Surrogate-model predictions

compound; method; remark; result
tetragonal molybdenum dioxide (001)/Nb3Se4 (11-20) stack; estimated r2SCAN+rVV10; -; ideal work of separation (W_sep) 1.1 J m⁻²
Pm-3m TiIr3(100) on P63/mmc Pm(0001); estimated r2SCAN+rVV10; -; ideal work of separation (W_sep) 4.2 J m⁻²
lanthanum tristannide (110)/zirconium monotelluride (11-20) stack; estimated r2SCAN+rVV10; -; ideal work of separation (W_sep) 1.6 J m⁻²
cerium (001)/Mo-terminated trimolybdenum silicide (001); estimated r2SCAN+rVV10; this method has passed no lab check, and failed one on pairs that react; separation work 3.5 J m⁻²